The interchange of one Ge atom and one As atom in Ni4Ge3As9 (space group Cm) (charge: 0) was studied in ML-r²SCAN, where its energy to exchange two nearby atoms equals 0.21 eV.

Within ML-r²SCAN, the interchange of one Ca atom and one Mg atom in calcium magnesium silicide CaMgSi (space group Pnma) (charge: 0) is found to have an energy to exchange two nearby atoms of 1.34 eV.

The interchange of one Te atom and one Ta atom in Ta2Te3O14 (space group P2_1/c) (charge: 0) was studied in ML-r²SCAN, where its energy to exchange two nearby atoms equals 0.78 eV.

Within ML-r²SCAN, the interchange of one Au atom and one Mg atom in gold magnesium protactinium oxide AuMg2PaO6 (space group P2_1/c) (charge: 0) is found to have an energy to exchange two nearby atoms of 1.75 eV.